Machine-learning estimates for real and hypothetical materials

ML-r²SCAN+rVV10 predicts that FeTeF (P3m1) has a stiffness matrix element C13 of 14 GPa.